Estimates for ideal, clean interfaces

When the InBi(001) [P4/nmm]/MoO<sub>2</sub>(001) [P4<sub>2</sub>/mnm] interface is calculated with ML-r2SCAN+rVV10, the work of separation per unit area is 1.1 J m-2.
When the PbS(100) [Fm-3m]/In<sub>4</sub>Se<sub>3</sub>(010) [Pnnm] interface is calculated with ML-r2SCAN+rVV10, the work of separation per unit area is 0.3 J m-2.